Approximate values from a learned model for materials that may not exist.

With ML-r2SCAN+rVV10, we obtain for an InSe(0001) [P6₃/mmc]/loellingite FeAs₂(010) stack (remark: this method failed a lab check) an ideal work of separation of 0.25 J/m^2.
Calculations on the junction between In₀.₅₆₂₅Al₀.₃₁₂₅Ga₀.₁₂₅P and Ga₀.₁₈₇₅In₀.₈₁₂₅As on InP(001) with ML-HSE06 + spin-orbit coupling (remark: this method failed a lab check) yield a valence band offset ΔE_v (positive if lower in In₀.₈₁₂₅Ga₀.₁₈₇₅As) of -0.53 eV.
With ML-r²SCAN, we obtain for amorphous As47Ge19Ga34 (remark: a learned potential made the glass) a static relative permittivity ε_r of 18.3.
With ML-r2SCAN+rVV10 with HSE06 band edges, we obtain for the hexagonal WS₂(0001)/rhombohedral RbDyO₂(0001) interface (remark: 4f levels left out) a valence band offset ΔE_v (positive if lower in RbDyO₂) of -0.42 eV.
Calculations on BaCd₁₅O₁₆ (Im3̄m, #229) with ML-HSE06 yield a predicted E_g of 0.82 eV.
With ML-HSE06 + spin-orbit coupling, we obtain for GaAs/In0.0625Al0.25Ga0.6875As0.4375Sb0.5625 on InP(110) (remark: this method failed a lab check) a valence band offset ΔE_v (positive if lower in In₀.₀₆₂₅Al₀.₂₅Ga₀.₆₈₇₅As₀.₄₃₇₅Sb₀.₅₆₂₅) of -0.24 eV.
Calculations on C₁₀H₁₂ClNO₃S (P1̄, #2) with ML-r2SCAN+rVV10 yield a G of 5.5 GPa.
Calculations on amorphous hafnium silicon zirconium oxide (Hf₀.₅₂Si₀.₃₉Zr₀.₀₉O₂) with ML-r²SCAN (remark: a learned potential made the glass) yield a static relative permittivity ε_r of 11.5.
With ML-r2SCAN+U, we obtain for the (210) CrGeLiO₄ surface (P4₃22, #95) (from the bulk band edges) an E_vac − E_VBM of 6.45 eV.
With ML-r²SCAN, we obtain for a Sc₅Si₃ contact to Si(001), with interfacial Al an energy per unit interface area of 0.75 J/m^2.
With ML-PBEsol + spin-orbit coupling, we obtain for Au₈Ni₂Zn (C2/m, #12) a resistivity ρ at 300 K of 11.7 micro-ohm cm.
With ML-r²SCAN, we obtain for the (111̄) Ca₅N₆Ti₂ surface (C2/c, #15) an E_vac − E_VBM of 2.86 eV.